Learned estimates of DFT results (not simulated directly).

ML-r2SCAN meta-GGA run on IrRuVNb [Pmmm] finished: interband imaginary permittivity ε″ at 0.5 eV = 64